Surrogate-model predictions

ML-estimated HSE06 run on zinc blende gallium arsenide (F4̄3m), Li_Ga-Mg_Ga complex (remark: shallow levels aren't counted) finished: (-2/-3) triple acceptor level below the conduction band = 0.6 eV
ML-estimated HSE06 run on h-boron nitride (P6₃/mmc), Mg_B-v_N complex (remark: shallow levels aren't counted) finished: (+1/0) donor level below the conduction band = 4.41 eV